orthorhombic lanthanum gadolinium oxide in #62, (100) facet
functional: ML-r²SCAN
ionisation energy: 5.31 eV

orthorhombic CsFGeO in #33, (110) facet
functional: ML-r²SCAN
ionisation energy: 3.51 eV

GeSi2 in P-6m2, (20-21) surface
functional: ML-r2SCAN+rVV10
ionisation energy: 5.02 eV

orthorhombic N3NaSi2 in #36, (110) facet
functional: ML-r2SCAN+rVV10
ionisation energy: 4.56 eV